To the reader: each result here is what a machine-learned model estimates the named functional would give, not a calculation or measurement. Some random noise has been added.

In the ML-HSE06 description of a complex of an extra Au atom between lattice sites and As on the Ge sublattice at nearest-neighbour separation in SiGe, ordered as zinc blende (the real alloy is random) (remark: all defects neutral), the defect-defect binding energy is 0.4 eV.
Here the pairwise binding energy for C occupying one Ge site and the Cu-on-Ge substitution on neighbouring sites in germanium (remark: all defects neutral) is given by ML-HSE06 as 0.1 eV.
Turning to the Zr_i defect immediately neighbouring vanadium occupying one Ge site in germanium (remark: all defects neutral), the ML-HSE06 pairwise binding energy amounts to 1.70 eV.
In ML-HSE06, the pair stabilization energy (energy saved by combining two neutral defects into a neutral complex) associated with the 1NN complex of Na on the Si sublattice with In substituting for Si in silicon is 1.4 eV.
For one Co atom in an interstitial position immediately neighbouring one Ba atom in place of a host Si atom in SiGe, ordered as zinc blende (the real alloy is random), the pair binding energy (neutral charge states, negative if unbound) at the ML-HSE06 level of theory is 1.81 eV.
